Surrogate-model predictions

At the ML-estimated r²SCAN+rVV10 level, SrZnF4 (101) (I4_1/a) covered by Ta2GaC (0001) (P6_3/mmc) (remark: this method failed a lab check: work of separation) shows a work of separation of 2.02 J/m².
At the ML-estimated r²SCAN+rVV10 level, I41/amd TiO2(101) on R3m Sb2TeSe2(0001) shows a work of separation of 0.31 J/m².
According to ML-estimated r²SCAN+rVV10, Nb3Sn (111) (Pm-3n) covered by Nb3Ge (111) (Pm-3n) has a work of separation of 4.56 J/m².
According to ML-estimated r²SCAN+rVV10, FeSi (100) (P2_13) covered by FePt (001) (P4/mmm) (remark: this method failed a lab check: work of separation) has a work of separation of 4.23 J/m².
According to ML-estimated r²SCAN+rVV10, MgAl2Se4 (0001) (R-3m) covered by Rh (111) (Fm-3m) (remark: this method failed a lab check: work of separation) has a work of separation of 0.79 J/m².
At the ML-estimated r²SCAN+rVV10 level, Y3GaO6 (110) (Cmc2_1) covered by CaHBr (001) (P4/nmm) shows a work of separation of 0.29 J/m².
At the ML-estimated r²SCAN+rVV10 level, Ta2C (10-10) (P-3m1) covered by NbAs (101) (I4_1md) shows a work of separation of 4.48 J/m².
At the ML-estimated r²SCAN+rVV10 level, LuIr2 (100) (Fd-3m) covered by ZrSiS (001) (P4/nmm) shows a work of separation of 2.2 J/m².